ML-r2SCAN gives the (010) surface plane of orthorhombic sodium zinc antimonide (NaZnSb) (Pnma) (from the bulk band edges) an electron affinity χ of 2.96 eV.
ML-HSE06 gives the (001) surface plane of triclinic SrMg<sub>2</sub>Si<sub>3</sub>O<sub>9</sub> (P-1) (from the bulk band edges) an electron affinity χ of 0.87 eV.
ML-r2SCAN gives the (101) surface plane of orthorhombic La<sub>7</sub>LuO<sub>12</sub> (I2<sub>1</sub>2<sub>1</sub>2<sub>1</sub>) (from the bulk band edges) an electron affinity χ of 0.77 eV.
ML-r²SCAN+U predicts that the (001) surface plane of triclinic BaMoCl<sub>6</sub> (P-1) (from the bulk band edges) has an electron affinity χ of 5.90 eV.
ML-HSE06 gives the (011) surface plane of orthorhombic Ba<sub>8</sub>YPu<sub>4</sub>Sb<sub>3</sub>O<sub>24</sub> (Pnma) (from the bulk band edges) an electron affinity χ of 1.63 eV.
ML-HSE06 predicts that the (010) surface of CdZnTe2 (Cm) (from the bulk band edges) has an electron affinity χ of 3.80 eV.
ML-r2SCAN predicts that the (10-10) surface of RbP4O6(N3) (P6/mmm) (from the bulk band edges) has an electron affinity χ of 0.79 eV.
ML-HSE06 gives the (01-12) surface plane of rhombohedral LiHf<sub>2</sub>(AsO<sub>4</sub>)<sub>3</sub> (R-3c) (from the bulk band edges) an electron affinity χ of 3.02 eV.
ML-HSE06 predicts that the (102) surface plane of monoclinic Sr<sub>5</sub>Mn<sub>4</sub>As<sub>6</sub>P<sub>6</sub>O<sub>38</sub> (P2<sub>1</sub>/m) (from the bulk band edges) has an electron affinity χ of 4.71 eV.
ML-r²SCAN+rVV10 gives the (20-1) surface of Bi3SbSe6 (Cm) (from the bulk band edges) an electron affinity χ of 4.60 eV.
ML-r2SCAN gives the (10-10) surface plane of hexagonal Sc<sub>3</sub>AgGeS<sub>7</sub> (P6<sub>3</sub>) (from the bulk band edges) an electron affinity χ of 4.16 eV.
ML-r2SCAN predicts that the (100) surface plane of orthorhombic zinc germanium dinitride (ZnGeN<sub>2</sub>) (Pna2<sub>1</sub>) (from the bulk band edges) has an electron affinity χ of 3.87 eV.
ML-r2SCAN predicts that the (010) surface plane of monoclinic Fe<sub>2</sub>WAuO<sub>5</sub> (Cm) (from the bulk band edges) has an electron affinity χ of 4.32 eV.
ML-HSE06 gives the (0001) surface plane of trigonal KCaScF<sub>6</sub> (P-31c) (from the bulk band edges) an electron affinity χ of -0.02 eV.
ML-HSE06 gives the (01-18) surface plane of rhombohedral Ba<sub>4</sub>NiF<sub>10</sub> (R-3m) (from the bulk band edges) an electron affinity χ of 1.09 eV.
ML-HSE06 predicts that the (02-21) surface plane of rhombohedral Ba<sub>6</sub>SrZr(BO<sub>3</sub>)<sub>6</sub> (R-3) (from the bulk band edges) has an electron affinity χ of 0.30 eV.